Rough figures, taken from calculations and perturbed at random

According to approximate HSE06, Ti on the Al sublattice with Zr substituting for Al as its nearest neighbour in α-Al2O3 has a E(0/-1) − E_VBM of 6.5 eV.
At the approximate HSE06 level, the Sr_Hf-Ta_Hf complex in monoclinic HfO2 shows a fixed-charge binding energy for Sr_Hf(-2) + Ta_Hf(0) → Sr_Hf–Ta_Hf(-2) of 0.07 eV.